Estimated by a model fitted to DFT

1. P6/mmm AlB2(0001) on Pnma YAlO3(110): ML-r2SCAN+rVV10 (remark: this method failed a lab check: work of separation) work of separation per unit area 1.3 J/m^2
2. α-V<sub>2</sub>C (110)/δ-Ni<sub>2</sub>Si (001): ML-r2SCAN+rVV10 work of separation per unit area 5.37 J/m^2
3. WC-type ZrTe (10-10)/orthorhombic BaZnF<sub>4</sub> (110): ML-r2SCAN+rVV10 (remark: this method failed a lab check: work of separation) work of separation per unit area 0.49 J/m^2
4. Pnma TiB(101) on P63/mmc Hf(10-10): ML-r2SCAN+rVV10 work of separation per unit area 5.07 J/m^2
5. R-3m AgScO2(0001) on P63/mmc Na3Sb(0001): ML-r2SCAN+rVV10 work of separation per unit area 2.28 J/m^2
6. P-4m2 InGaP2(100) [zincblende (110)] on Fm-3m Ba2MgWO6(110): ML-r2SCAN+rVV10 work of separation per unit area 0.75 J/m^2
7. tetragonal TiAl (001)/trigonal Cs<sub>2</sub>PtC<sub>2</sub> (11-20): ML-r2SCAN+rVV10 (remark: this method failed a lab check: work of separation) work of separation per unit area 1.48 J/m^2
8. cubic Sc<sub>3</sub>InN (110)/cubic Cu<sub>3</sub>NbS<sub>4</sub> (110): ML-r2SCAN+rVV10 (remark: this method failed a lab check: work of separation) work of separation per unit area 1.93 J/m^2